# Neural-network predictions for real and hypothetical materials (not first-principles results)

Ca7CdTi16O40 in P1 by ML-hybrid DFT (HSE06) => volume 12.2 Å³ per atom